ML-r²SCAN gives the VNi₂Ga/diamond(001) contact an interface energy E_int of 3.75 J/m2.

ML-r²SCAN predicts that YAs on InGaAs2(001) has an interface energy E_int of 0.68 J/m2.

ML-r²SCAN gives ZrCu5 on BAs(001) an interface energy E_int of 0.67 J/m2.

ML-r²SCAN predicts that the RuGa/H-terminated diamond(111) contact has an interface energy E_int of 0.21 J/m2.